Surrogate-model predictions

We ran ML-DFT (r2SCAN) on wurtzite-stannite CdLi2GeS4 and found that its effective mass of holes is 1.44 m0.
We ran ML-DFT (r2SCAN) on Mg4OSe3 (#160) and found that its isotope-pure κ_ph at room temperature, averaged over directions (BTE, r2SCAN) is 10.2 W/(m K).
When natrochalcite-type Ni2NaH3S2O10 is calculated with ML-r2SCAN+U, the incompressibility is 72 GPa.
We ran ML-DFT (r2SCAN) on TiRhAlO5 (#144) and found that its enthalpy of formation is -2.51 eV/atom.
We ran ML-HSE06 with spin-orbit coupling on PdAg21Y2Na7Se15 (#129) and found that its predicted band gap is 0.07 eV.
We ran ML-r2SCAN+rVV10 with HSE06 band edges on the fcc Co (100)/α-SrTa2O6 (101) contact (remark: this method failed a lab check) and found that its φ_Bn is 1.05 eV.
We ran ML-DFT (r2SCAN) on ScAu6Si2 (P4/mmm) and found that its incompressibility is 132 GPa.
We ran ML-DFT (r2SCAN) on Lu2Pt8N (Pm) and found that its electron-phonon resistivity at 300 K is 49 μΩ-cm.
When Sn4Au4Sr3 (#71) is calculated with ML-DFT (r2SCAN), the predicted band gap is 0.00 eV.
When thortveitite-type In2Si2O7 (010) with a tetragonal TiAl3 (112) overlayer is calculated with ML-r2SCAN+rVV10 (remark: this method failed a lab check), the work of separation W_sep is 2.19 J/m^2.
We ran ML-r2SCAN+rVV10 with HSE06 band edges on GeO2 (101) (rutile type) with a CuZn (110) overlayer and found that its φ_Bn is 0.61 eV.
We ran ML-DFT (r2SCAN) on the Sn2Li2Se3(010) surface (#15) and found that its E_surf is 0.22 J/m^2.